Values estimated by a neural network (not simulated directly).

monoclinic Zn3W2O9 (P2_1/m, monoclinic) was studied in ML-DD-RSH-CAM with spin-orbit coupling, where its estimated electronic band gap equals 6.92 eV.
Within ML-r²SCAN, trigonal Ca8Th6MgTa3 (P-31m, trigonal) is found to have an ωp of 2.00 eV.
TiAl3 on top of GaAs (001) was studied in ML-r²SCAN with HSE06 band edges (remark: this method failed a lab check), where its Ec − EF at the interface equals 0.44 eV.
monoclinic LiH2PO2 (lithium hypophosphite) (Cc, monoclinic) was studied in ML-r²SCAN, where its electron effective mass equals 1.61 m_0.
Al2NiIrCa4 (Amm2) was studied in ML-r²SCAN, where its estimated electronic band gap equals 0.00 eV.
Within ML-r²SCAN with HSE06's shift, amorphous Al75Ta25 oxide (remark: a learned potential made the glass; this method failed a lab check) is found to have an estimated Tauc optical gap of 5.04 eV.
SrHf2O5 (P-1) was studied in ML-r²SCAN, where its high-frequency dielectric constant ε∞ (r2SCAN) equals 3.88.
Mg6MnAlO8 (P4/mmm) was studied in ML-r²SCAN+U, where its ωp equals 2.43 eV.
the orthorhombic La2VN3(114) surface (Immm, orthorhombic) was studied in ML-RPBE, where its OH adsorption energy using the revised PBE functional of Hammer, Hansen and Nørskov equals -1.71 eV.
Within ML-r²SCAN, Rh3Te2 on top of AlGaAs2 (001) is found to have an areal energy density of the interface of 0.48 J/m2.
glassy Si0.3As0.31Te0.39 was studied in ML-r²SCAN (remark: a learned potential made the glass), where its static dielectric constant equals 13.5.
monolayer MoTe2 on Au(110) was studied in ML-r²SCAN+rVV10, where its rigid work of separation equals 0.91 J/m2.
Within ML-r²SCAN+rVV10, CsRbSiTe2S (C2/m) is found to have a G of 5.8 GPa.
Mo(110) on Al2SiO5(101) (andalusite structure) was studied in ML-r²SCAN+rVV10 with HSE06 band edges, where its Ec − EF at the interface equals 2.56 eV.
Within ML-r²SCAN, monoclinic LiSr4YBa2S8 (C2/m, monoclinic) is found to have an estimated electronic band gap of 2.51 eV.
Within ML-HSE, amorphous Si55Y35Sr10 oxide (remark: a learned potential made the glass) is found to have an estimated bandgap energy with band tails included of 5.67 eV.
Within ML-r²SCAN, Bi2Nb2O5S2 (I4/mmm) is found to have an estimated electronic band gap of 0.00 eV.
Within ML-HSE, the point defect Mg_In in tetragonal Ag2InAlTe4 (I-4, tetragonal) (remark: further charges may be stable) is found to have an acceptor ionization energy (0/−1) of 0.04 eV.
the monoclinic C12H8N4Se2(100) surface (P2_1/c, monoclinic) was studied in ML-r²SCAN+rVV10, where its ionization energy equals 5.20 eV.
Within ML-r²SCAN+U, monoclinic Ba4GdFeOs2O12 (C2/m, monoclinic) is found to have a G of 71 GPa.
Within ML-r²SCAN+rVV10 with HSE06 band edges, the NaI (100)/KCl (100) interface is found to have a ΔEv (NaI relative to KCl) of 1.80 eV.
Within ML-HSE, triclinic KRb2Cu3S3O12F3 (P-1, triclinic) is found to have an estimated electronic band gap of 4.05 eV.
Within ML-DD-RSH-CAM, the point defect Mg_Ga in rhombohedral GaAl7O12 (R-3, rhombohedral) (remark: further charges may be stable) is found to have a transition level ε(+1/0) measured from the VBM of 1.35 eV.
Within ML-r²SCAN with HSE06 band edges, Ag on Ta's site in Ag8TaNb7O24 (R3) (remark: further charges may be stable) is found to have a transition level ε(+1/0) measured from the VBM of 0.65 eV.